Estimates, from a fitted model

For each compound: ML-estimated static relative permittivity; ML-estimated volume per atom [Å³]; ML-estimated shear modulus [GPa]
PbMnP₂O₈: 14.2, 12.59, 39
AgBiTeMoO8: 25.6, 13.67, 33
sodium orthovanadate: 6.9, 13.60, 24
V₄Mn₂GeSe₁₂: 14.5, 21.4, 22
barium tantalum niobium oxide Ba₅Ta₃.₈Nb₀.₂O₁₅: 29.9, 14.30, 63
NdTiSbTe6 [Pnma]: 38.8, 29.9, 19
samarium magnesium aluminum oxide SmMg₄Al₃O₁₀ [Cm]: 11.2, 10.43, 90
strontium calcium zirconium oxide Sr₀.₆Ca₀.₄ZrO₃: 34.7, 13.42, 90